Learned estimates of DFT results (not simulated directly):

Within ML-r²SCAN, Ga4Sc (Imma) is found to have an intensity reflection coefficient at 450 nm of 71.3 %.

Within ML-r²SCAN, La3NO2 (P-3m1) is found to have an interband contribution to ε2 at 5 eV of 2.92.